At the ML model of a dielectric-dependent hybrid with spin–orbit coupling level, LaInO3/SrZr0.75Ti0.25O3 on LaYO3(001) (remark: this method failed a lab check) shows a valence band step from SrZr₀.₇₅Ti₀.₂₅O₃ to LaInO₃ of 0.29 eV.

According to an ML model of a dielectric-dependent hybrid with spin–orbit coupling, the PbZr₀.₅Hf₀.₅O₃/LaSc₀.₂₅In₀.₇₅O₃ heterojunction, coherently strained to (001)-oriented LaInO₃ (remark: this method failed a lab check) has a valence band step from LaSc₀.₂₅In₀.₇₅O₃ to PbZr₀.₅Hf₀.₅O₃ of 0.69 eV.

According to an ML model of a dielectric-dependent hybrid with spin–orbit coupling, LaScO3/K0.5Na0.5Ta0.5Nb0.5O3 on Sr0.5Pb0.5Zr0.25Ti0.75O3(001) (remark: this method failed a lab check) has a valence band step from K₀.₅Na₀.₅Ta₀.₅Nb₀.₅O₃ to LaScO₃ of 0.02 eV.

According to an ML model of a dielectric-dependent hybrid with spin–orbit coupling, the Sr₀.₅Pb₀.₅Hf₀.₂₅Sn₀.₇₅O₃/PbHf₀.₅Ge₀.₅O₃ heterojunction, coherently strained to (001)-oriented NdScO₃ (remark: this method failed a lab check) has a valence band step from PbHf₀.₅Ge₀.₅O₃ to Sr₀.₅Pb₀.₅Hf₀.₂₅Sn₀.₇₅O₃ of -0.17 eV.

According to an ML model of a dielectric-dependent hybrid with spin–orbit coupling, the SrZr₀.₅Sn₀.₅O₃/barium titanate heterojunction, coherently strained to (001)-oriented LSAT (remark: this method failed a lab check) has a valence band step from BaTiO₃ to SrZr₀.₅Sn₀.₅O₃ of -0.99 eV.

According to an ML model of a dielectric-dependent hybrid with spin–orbit coupling, Ba0.5Sr0.5TiO3/KTaO3 on PbSnO3(001) (remark: this method failed a lab check) has a valence band step from KTaO₃ to Ba₀.₅Sr₀.₅TiO₃ of 0.32 eV.

At the ML model of a dielectric-dependent hybrid with spin–orbit coupling level, the β-(Al₀.₇₅Ga₀.₂₅)₂O₃/β-(Al₀.₆₂₅Ga₀.₃₇₅)₂O₃ heterojunction, coherently strained to (−201)-oriented β-Al₀.₂₅Ga₁.₇₅O₃ (remark: this method failed a lab check) shows a valence band step from β-Al₁.₂₅Ga₀.₇₅O₃ to β-Al₁.₅Ga₀.₅O₃ of -0.08 eV.

According to an ML model of a dielectric-dependent hybrid with spin–orbit coupling, the SrSn₀.₅Ti₀.₅O₃/sodium tantalate heterojunction, coherently strained to (001)-oriented AgNbO₃ (remark: this method failed a lab check) has a valence band step from NaTaO₃ to SrSn₀.₅Ti₀.₅O₃ of -0.03 eV.

At the ML model of a dielectric-dependent hybrid with spin–orbit coupling level, PbHfO3/SrTi0.75Ge0.25O3 on KTa0.5Nb0.5O3(001) (remark: this method failed a lab check) shows a valence band step from SrTi₀.₇₅Ge₀.₂₅O₃ to PbHfO₃ of 0.55 eV.

At the ML model of a dielectric-dependent hybrid with spin–orbit coupling level, the β-(Al₀.₁₂₅Ga₀.₈₇₅)₂O₃/β-Al₀.₇₅In₀.₅Ga₀.₇₅O₃ heterojunction, coherently strained to (−201)-oriented β-Al₀.₇₅Ga₁.₂₅O₃ (remark: this method failed a lab check) shows a valence band step from β-Al₀.₇₅In₀.₅Ga₀.₇₅O₃ to β-Al₀.₂₅Ga₁.₇₅O₃ of -0.38 eV.

According to an ML model of a dielectric-dependent hybrid with spin–orbit coupling, the SrHf₀.₅Ti₀.₅O₃/K₀.₅Na₀.₅TaO₃ heterojunction, coherently strained to (001)-oriented SrTiO₃ (remark: this method failed a lab check) has a valence band step from K₀.₅Na₀.₅TaO₃ to SrHf₀.₅Ti₀.₅O₃ of 0.06 eV.

At the ML model of a dielectric-dependent hybrid with spin–orbit coupling level, LaGa0.5Sc0.5O3/YScO3 on Ba0.5Sr0.5TiO3(001) (remark: this method failed a lab check) shows a valence band step from YScO₃ to LaGa₀.₅Sc₀.₅O₃ of -0.06 eV.

At the ML model of a dielectric-dependent hybrid with spin–orbit coupling level, the LaAl₀.₅Sc₀.₅O₃/LaAl₀.₂₅Ga₀.₇₅O₃ heterojunction, coherently strained to (001)-oriented CaZrO₃ (remark: this method failed a lab check) shows a valence band step from LaAl₀.₂₅Ga₀.₇₅O₃ to LaAl₀.₅Sc₀.₅O₃ of -0.11 eV.

At the ML model of a dielectric-dependent hybrid with spin–orbit coupling level, KTaO3/Sr0.5Ca0.5Sn0.25Ti0.75O3 on SrTiO3(001) (remark: this method failed a lab check) shows a valence band step from Sr₀.₅Ca₀.₅Sn₀.₂₅Ti₀.₇₅O₃ to KTaO₃ of -0.16 eV.

At the ML model of a dielectric-dependent hybrid with spin–orbit coupling level, KTaO3/NaTa0.5Nb0.5O3 on SrTiO3(001) (remark: this method failed a lab check) shows a valence band step from NaTa₀.₅Nb₀.₅O₃ to KTaO₃ of -0.03 eV.

According to an ML model of a dielectric-dependent hybrid with spin–orbit coupling, the β-(In₀.₁₂₅Ga₀.₈₇₅)₂O₃/β-AlIn₀.₂₅Ga₀.₇₅O₃ heterojunction, coherently strained to (−201)-oriented β-Ga₂O₃ (remark: this method failed a lab check) has a valence band step from β-AlIn₀.₂₅Ga₀.₇₅O₃ to β-In₀.₂₅Ga₁.₇₅O₃ of 0.20 eV.